ML-r2SCAN meta-GGA gives TaB on a β-Ga2O3(-201) substrate an interface energy per unit area of 0.48 J/m². ML-r2SCAN+U predicts that Ni3Mo2O8(SeO3) [C2/m] has a bulk elastic modulus of 109 GPa. ML-r2SCAN meta-GGA predicts that monoclinic Sr-Pt-Mg compound Sr2PtMg [P21/m] has a bare plasma frequency ωpl of 3.21 eV. ML-r2SCAN meta-GGA predicts that the (212) surface of LaScIn2 [P4/mmm] has a WF of 3.29 eV.